Calculated results with some random noise added

β-Ga2O3, complex of Al at a Ga site and a Ga vacancy
functional: approximate HSE06
remark: the host may rearrange around Al_Ga–v_Ga(-2); Al_Ga–v_Ga can rearrange into a lower defect
transition level above valence band (-1/-2): 2.1 eV

α-Al2O3, complex of C at an Al site and Ca replacing an Al atom
functional: approximate HSE06
binding energy (positive if they attract) (Fermi level at the valence band's top): 0.32 eV

hexagonal BN, B in place of one N atom next to an O atom occupying a N site
functional: approximate HSE06
energy released by the reaction B_N(-2) + O_N(+1) → B_N–O_N(-1): 2.52 eV

monoclinic HfO2, S at a site normally held by O paired with W occupying one Hf site at nearest-neighbour distance
functional: approximate HSE06
remark: a level of S_O–W_Hf may be missing
complex binding energy for total charge +2: 0.36 eV

Hf0.5Zr0.5O2 in hafnia's polar orthorhombic form, with Hf and Zr in alternate (001) planes, As_i(+5)
functional: approximate r2SCAN
hopping barrier for long-range diffusion (along [1 0 0]): 2.37 eV

alpha-quartz GeO2 in P3121, F on O's site next to Hf on Ge's site
functional: approximate HSE06
remark: F_O–Hf_Ge(-1) has rearranged away from the named sites
pair binding energy for a Fermi level at the conduction band's bottom: 0.13 eV

ZrSiO4 in I41/amd, Al_Si-P_Si complex
functional: approximate HSE06
ε(+1/0) − E_V: 0.53 eV

bixbyite In2O3 in Ia-3, nearest-neighbour pair of the Mg-on-In substitution and a vacancy on the In sublattice
functional: approximate HSE06
remark: Mg_In–v_In(+2) can rearrange into a lower defect; the host may rearrange around Mg_In–v_In(+2); v_In(+2) can rearrange into a lower defect; the host may rearrange around v_In(+2)
association energy for Mg_In(0) + v_In(+2) → Mg_In–v_In(+2): 0.98 eV

GaAs, interstitial Pd in charge state 0, zinc-blende
functional: approximate r2SCAN
migration barrier (in all three dimensions): 0.11 eV

zinc-blende GaP, missing P atom
functional: approximate HSE06
remark: v_P can rearrange into a lower defect
+1/-1 thermodynamic level (from VBM): 1.18 eV

wurtzite GaN, interstitial Na with charge +1
functional: approximate r2SCAN
migration barrier (along [0 0 1]): 2.19 eV

hafnon, HfSiO4, Ti on Hf's site next to a vacancy of Hf
functional: approximate HSE06
remark: the host may rearrange around Ti_Hf–v_Hf(+1); the host may rearrange around v_Hf(+1)
reaction energy gain for Ti_Hf(0) + v_Hf(+1) → Ti_Hf–v_Hf(+1): 0.74 eV

monoclinic ZrO2 in P21/c, F atom occupying an O site paired with La replacing a Zr atom
functional: approximate HSE06
transition level above valence band (+1/0): 0.39 eV

alpha-quartz SiO2 in P3221, complex of F in place of one O atom and a Ge atom occupying a Si site
functional: approximate HSE06
remark: the host may rearrange around F_O(0)
binding energy of the pair in charge state 0: 1.38 eV

InGaZnO4 in P2/m, Sn atom occupying a Ga site paired with a F atom at an interstitial site, an ordered alloy
functional: approximate HSE06
thermodynamic charge transition level (+1/0) from the valence band: 0.59 eV

wurtzite BeO, B on the Be sublattice directly beside the B_Be substitutional defect
functional: approximate HSE06
ε(+2/0) − E_V: 6.41 eV

hexagonal La2O3, complex of a Ge_La substitution and a vacant O site
functional: approximate HSE06
transition level above valence band (-1/-3): 4.73 eV

wurtzite ZnO, F on O's site next to In on Zn's site
functional: approximate HSE06
association energy for F_O(+1) + In_Zn(+1) → F_O–In_Zn(+2): -0.73 eV

Ge in Fd-3m, Si_Ge with a neighbouring V_Ge with charge -2, diamond-cubic, unpaired electrons: 2
functional: approximate r2SCAN
remark: The lowest form has the vacancy as far from the guest as the definition allows, so they may repel, and be kept together only by the definition; At the lowest form or the saddle a carrier is only weakly bound, and spreads over much of the supercell; If the spin changes on the way, to 0 unpaired electrons, the barrier in r2SCAN could be as low as 0.39 eV; If the spin changes on the way, to 0 unpaired electrons, the barrier in HSE06 could be as low as 0.41 eV
long-range migration barrier (in all three dimensions): 0.78 eV

rutile SnO2, complex of F replacing an O atom and a H interstitial
functional: approximate HSE06
complex binding energy with E_F at the valence band's top: -0.3 eV

diamond, nearest-neighbour configuration of As on the C sublattice and As occupying one C site
functional: approximate HSE06
remark: As_C–As_C(0) has rearranged away from the named sites; the host may rearrange around As_C–As_C(0); As_C–As_C(0) may not be converged; As_C–As_C(-1) has rearranged away from the named sites; the host may rearrange around As_C–As_C(-1); As_C–As_C(-1) may not be converged
thermodynamic 0/-1 level above the valence band: 4.11 eV

c-Si, nearest-neighbour configuration of substitutional Au on the Si site and In substituting for Si
functional: approximate HSE06
binding energy (positive if they attract) (Au_Si(+1) + In_Si(-1) → Au_Si–In_Si(0)): 1.53 eV

4H-SiC, nearest-neighbor pair of gallium at a silicon site and chlorine on the carbon site
functional: approximate HSE06
reaction energy gain for Cl_C(-1) + Ga_Si(-1) → Cl_C–Ga_Si(-2): 1.04 eV

anatase TiO2, +1 state of interstitially diffusing Na
functional: approximate HSE06
long-range migration barrier (in all three dimensions): 0.41 eV

MgO in Fm-3m, interstitial Br atom carrying total charge +1, rock-salt
functional: approximate r2SCAN
remark: The lowest form's or the saddle's largest moves, in the smaller cell and then in HSE06, add up to over 0.8 Å, so HSE06's value is less sure
hopping barrier for long-range diffusion (in all three dimensions): 2.25 eV

ZnS in F-43m, Ge migration by the interstitial mechanism, zinc-blende, charge +2
functional: approximate HSE06
remark: The lowest form's or the saddle's largest moves, in the smaller cell and then in HSE06, add up to over 0.8 Å, so HSE06's value is less sure
long-range migration barrier (in all three dimensions): 0.68 eV

rhombohedral LiTaO3, interstitially diffusing H, q = +1
functional: approximate r2SCAN
migration barrier (along [1 -1 -1]): 0.56 eV

2H-AlN, nearest-neighbour pair of Sc on the Al sublattice and the Al monovacancy
functional: approximate HSE06
remark: Sc_Al–v_Al can rearrange into a lower defect
(0/-1) level measured from the valence band maximum: 1.87 eV